Estimates, from a fitted model

For each compound: ML-estimated maximum zone-centre phonon frequency [meV]; ML-estimated elastic modulus E [GPa]; ML-estimated modulus of rigidity [gigapascals]; ML-estimated Debye temperature [K]
P321 CsNiGaF6 = 76.8 60 24 300
manganese(IV) chloride (MnCl4) = 53.6 19.7 7.7 190
Dy2PdS2O2 = 67.2 123 47 300
Ta9VCr2S28 = 59.1 64 25 250
RbMo3AuCl9 = 53.1 20.3 7.7 150
Na2PdO2 = 66.4 85 33 370
MoW2S6 = 57.3 100 41 270
NdIn3(BO3)4 = 164 141 53 470
Al1.86Ga0.14O3 = 102 377 140 940
SrGaGeH = 142 90 39 330
LiCdC2 = 197 71 28 320
GdAs0.7P0.3O4 = 119 140 55 430
Y1.5La0.5MnCoO6 = 80.4 186 73 460
P21/c Sm2MnNiS6 = 43.9 91 37 300
BaLi4As2 = 49.4 67 30 340
Rb2AgLaF6 = 56.9 38.1 14 220
SmIO = 57.5 56 24 200
Ga0.9Sb1.1Te0.15 = 28.3 73 29 250
Sn2AlCa = 31.9 60 24 240
MnGe0.25Si0.75N2 = 117 226 90 650
Na4BeP2 = 87.9 33.2 13 330
Sc6OsAl2 = 40.8 111 43 360
LiTlO2 = 66.7 91 35 300
ZnGeSb2 = 29.3 72 29 260
K3MnBr5 = 23.3 19.3 7.8 160
K3PO8 = 127 35.6 14 310
F5H2IPt = 211 21.2 8 170
Co2GeP4O10 = 141 86 35 430
TmV5Ni6O20 = 113 156 60 510
Rb2PtN2 (P-3m1, No. 164) = 134 41.0 16 190
Y6MnBr10 (P-1, No. 2) = 31.4 33.7 13 180
Nd3Sc6Se21Bi5 = 30.1 68 27 220